Formula; Space group; Theory; Static ε_r
Lu₃NbTlCuO₉; #6; ML-r²SCANh; 21.5
ordered ZnBr₁.₅Cl₁.₅; #1; ML-r²SCANh; 5.67
Sr4Te3S; P2/c; ML-r²SCAN and r²SCAN+rVV10; 11.0
LiHgIrNbO6; Pc; ML-HSE06; 39.8
RbNaO; I4/mmm; ML-r2SCAN; 9.4
ordered Hg₀.₅Mg₀.₅Te; #156; ML-r²SCAN and r²SCAN+rVV10; 13.1
TiIn₅AgRuS₁₁; #216; ML-r²SCAN and r²SCAN+rVV10; 15.5
Ga₂GdRuO₆; #1; ML-r²SCAN and HSE06; 17.0